{"compound": "rhombohedral ordered Mg0.2Cd0.8Se", "space_group": "R3m", "system": "Fe atom occupying a Mg lattice site", "method": "ML-r²SCAN+rVV10 with HSE06 band edges", "remark": "further charges may be stable", "(0/−) CTL above the VBM [eV]": 2.3}
{"compound": "orthorhombic CaCu5Sn", "space_group": "Pnma", "method": "ML-DFT-r2SCAN", "shear modulus μ [GPa]": 42}
{"compound": "GaN (0001)/NiP interface", "method": "ML-r²SCAN with HSE06 band edges", "remark": "this method failed a lab check", "electron injection barrier [eV]": 1.0}
{"compound": "monoclinic Mg3Pt2Zn2", "space_group": "C2/m", "method": "ML-DFT-r2SCAN", "bulk elastic modulus [GPa]": 95}